{"formula": "orthorhombic HfGe2(0 0 1) slab", "sg": "Pnnm", "xc": "ML-r2SCAN meta-GGA", "E_vac − EF [eV]": 4.24}
{"formula": "triclinic Mn3Sn3Mo2W4N3(1 0 -1) slab", "sg": "P1", "xc": "ML-r2SCAN meta-GGA", "E_vac − EF [eV]": 4.29}